Output of a DFT surrogate for known or invented materials.

formula & space group & system & method & formation energy [eV] \\
\hline
K2Pb2Te3 & C2/c & neutral Te vacancy, Te-rich & ML-r2SCAN+rVV10 & 2.17 \\
Pr2Rh6La3 & P-62m & neutral V_{La} center, μ_La at the La-rich limit & ML-r2SCAN & 3.43 \\
ScAlFe4 & F-43m & neutral V_{Al} center, μ_Al at the Al-rich limit & ML-r2SCAN & 2.91 \\
LiMgAlP2 & P-4m2 & neutral V_{Mg} center, μ_Mg at the Mg-rich limit & ML-r2SCAN+rVV10 & 4.23 \\
TlAgSe & Pnma & neutral V_{Ag} center, μ_Ag at the Ag-rich limit & ML-r2SCAN+rVV10 & 0.36 \\
Mg2Nb2O7 & P-1 & neutral Nb vacancy, Nb-rich & ML-r2SCAN & 13.84 \\
SrBiHfAsO6 & Pc & neutral O vacancy, O-rich & ML-r2SCAN & 3.94 \\
LaCoInO5 & Pnma & neutral O vacancy, O-rich & ML-r2SCAN & 1.29 \\
RbZr6O12 & R-3 & neutral V_{O} center, μ_O at the O-rich limit & ML-r2SCAN & 4.72 \\
CdZn7Te8 & F-43m & neutral Cd vacancy, Cd-rich & ML-r2SCAN & 2.35 \\
Mo2O5 (molybdenum pentoxide) & P2_1/c & neutral V_{O} center, μ_O at the O-rich limit & ML-r2SCAN & 4.07 \\
La3Mn2Nb3O14 & R-3m & neutral O vacancy, O-rich & ML-r2SCAN+U & 5.51 \\
TmWC2 & Pnma & neutral W vacancy, W-rich & ML-r2SCAN & 3.82 \\
Hf2ThN3 & P-3m1 & neutral V_{N} center, μ_N at the N-rich limit & ML-r2SCAN & 3.74 \\
ZnGa2SiN4 & I-42m & neutral V_{N} center, μ_N at the N-rich limit & ML-r2SCAN & 4.69 \\
FeCo7 & P-6m2 & neutral V_{Fe} center, μ_Fe at the Fe-rich limit & ML-r2SCAN & 1.64 \\